Machine-learning estimates, not calculations

Te substituting for O next to Mg substituting for Hf (Te_O–Mg_Hf) in m-hafnium oxide was studied in estimated HSE06 hybrid DFT (remark: shallow levels aren't counted), where its (4+/2+) level relative to the valence band maximum equals 1.39 eV.